Surrogate-model predictions

{"compound": "baddeleyite-type hafnium(IV) oxide", "system": "Feᵢ-Oᵢ complex", "method": "surrogate HSE", "pairing energy (energy released on pairing) for Fermi energy at mid-gap [eV]": 1.17}